{"compound": "Hf-Lu-Sc-O-N glass (cation ratio Hf:Lu:Sc = 85:8:7, N/(N+O) = 0.41)", "method": "ML-r2SCAN+rVV10", "remark": "a learned potential made the glass", "density [g/cm³]": 9.63}
{"compound": "YSiBOx glass (Y:Si:B = 50:33:17)", "method": "ML-r2SCAN+rVV10", "remark": "a learned potential made the glass", "density [g/cm³]": 3.95}
{"compound": "amorphous Hf43Y41Zr16 oxide", "method": "ML-r2SCAN+rVV10", "remark": "a learned potential made the glass", "density [g/cm³]": 7.14}
{"compound": "amorphous Bi71Fe25Sr4 oxide", "method": "ML-r2SCAN+rVV10", "remark": "a learned potential made the glass", "density [g/cm³]": 7.79}
{"compound": "Ga–In–As–Sb glass (35 at.% Ga, 16 at.% In, 34 at.% As and 15 at.% Sb)", "method": "ML-r2SCAN+rVV10", "remark": "a learned potential made the glass", "density [g/cm³]": 5.80}
{"compound": "amorphous Ti59Fe28La13 oxide", "method": "ML-r2SCAN+rVV10", "remark": "a learned potential made the glass", "density [g/cm³]": 4.64}
{"compound": "Ta–Zn–Ge–S glass (21 at.% Ta, 11 at.% Zn, 21 at.% Ge and 47 at.% S)", "method": "ML-r2SCAN+rVV10", "remark": "a learned potential made the glass", "density [g/cm³]": 6.04}
{"compound": "Si–As glass (8 at.% Si and 92 at.% As)", "method": "ML-r2SCAN+rVV10", "remark": "a learned potential made the glass", "density [g/cm³]": 4.55}